Predictions of a model fitted to DFT for known or invented materials:

Within ML-r2SCAN meta-GGA, the Rh<sub>9</sub>Y<sub>4</sub>Ge<sub>5</sub> (11-26) surface (R-3m) is found to have an adsorption energy of NH3 by r2SCAN of -1.22 eV. Within ML-r2SCAN meta-GGA, the Nb<sub>2</sub>Se<sub>3</sub> (10-1) surface (P2<sub>1</sub>/m) is found to have an adsorption energy of S by r2SCAN of -0.13 eV. the In<sub>2</sub>RhMg<sub>8</sub> (100) surface (Immm) was studied in ML-RPBE, where its adsorption energy of COOH by RPBE equals -1.33 eV. the BeZn<sub>4</sub>S<sub>5</sub> (116) surface (I-4m2) was studied in an ML model of the study of adsorption in HSE06+D4 (starting from r²SCAN+rVV10's structures), where its adsorption energy of H by HSE06+D4 equals 1.83 eV. Within ML-r2SCAN meta-GGA, the Si<sub>5</sub>In<sub>2</sub> (31-1) surface (C2/m) is found to have an adsorption energy of CH3 by r2SCAN of -0.09 eV. Within an ML model of the study of adsorption in HSE06 (starting from r²SCAN's structures), the (130) surface of LuNiAl2 (Cmcm) is found to have an adsorption energy of H by HSE06 of -0.86 eV. the Zn<sub>2</sub>RuZr<sub>6</sub> (10-10) surface (P-62m) was studied in ML-RPBE, where its adsorption energy of O by RPBE equals -3.22 eV. Within ML-r2SCAN meta-GGA, the (01-12) surface of Zn3In3Si6Te4P8Ir3 (R3) is found to have an adsorption energy of H by r2SCAN of -0.56 eV. the CoMn<sub>2</sub>Si<sub>3</sub> (102) surface (P2<sub>1</sub>) was studied in an ML model of the study of adsorption in HSE06 (starting from r²SCAN's structures), where its adsorption energy of NH3 by HSE06 equals -1.09 eV. Within ML-RPBE, the PdIr (001) surface (P4/nmm) is found to have an adsorption energy of OH by RPBE of 0.71 eV. Within ML-BEEF-vdW, on RPBE's structures, the Au<sub>2</sub>V<sub>4</sub>C<sub>2</sub>N (0001) surface (P-3m1) is found to have an adsorption energy of N by BEEF-vdW of 2.80 eV. the Nb<sub>3</sub>TiO (001) surface (P4/nmm) was studied in ML-RPBE, where its adsorption energy of CH3 by RPBE equals 0.88 eV. the GaInZn<sub>2</sub>O<sub>5</sub> (10-10) surface (P6<sub>3</sub>/mmc) was studied in ML-RPBE, where its adsorption energy of H by RPBE equals 0.17 eV. The (01-18) surface of Ba7Li21Al10Pt35 (R-3m) was studied in ML-RPBE, where its adsorption energy of Cl by RPBE equals -2.00 eV. the ordered GeTe<sub>0.75</sub>S<sub>0.25</sub> (11-20) surface (R3m) was studied in ML-r2SCAN meta-GGA, where its adsorption energy of H by r2SCAN equals 0.60 eV. Within ML-r2SCAN meta-GGA, the (0001) surface of GeNi4Sb4Se (P3m1) is found to have an adsorption energy of H by r2SCAN of 0.16 eV. Within ML-RPBE, the Cu<sub>2</sub>Pt<sub>8</sub>Co (110) surface (Pmmm) is found to have an adsorption energy of N by RPBE of 0.29 eV. the orthorhombic cadmium titanium oxide (001) surface (Pnma) was studied in an ML model of the study of adsorption in HSE06 (starting from r²SCAN's structures), where its adsorption energy of F by HSE06 equals 1.29 eV. Within ML-RPBE, the (130) surface of Nb3Si2 (Cmcm) is found to have an adsorption energy of CO by RPBE of -1.79 eV. The (001) surface of Mg2AgZnGa (P21/m) was studied in ML-RPBE, where its adsorption energy of H by RPBE equals 0.16 eV. the ordered Ni<sub>2</sub>Sn<sub>0.5</sub>Si<sub>0.5</sub> (210) surface (P2<sub>1</sub>/m) was studied in ML-r2SCAN meta-GGA, where its adsorption energy of H by r2SCAN equals -0.73 eV. the PtNi (101) surface (P4/mmm) was studied in ML-RPBE, where its adsorption energy of CO by RPBE equals -1.43 eV. the CuPt<sub>4</sub>Sb<sub>3</sub> (101) surface (C2) was studied in ML-BEEF-vdW, on RPBE's structures, where its adsorption energy of CH3 by BEEF-vdW equals 0.83 eV. the Zn<sub>2</sub>Cu<sub>4</sub>VTi (001) surface (P4/mmm) was studied in ML-r2SCAN meta-GGA, where its adsorption energy of O by r2SCAN equals -1.12 eV.